Machine-learning estimates, not calculations

- Ta2Si (112) (CuAl2 type)/Ca (001) interface: estimated r²SCAN+rVV10 (remark: this method has passed no lab check, and failed one on pairs that react) ideal work of separation (W_sep) 2.18 J/m^2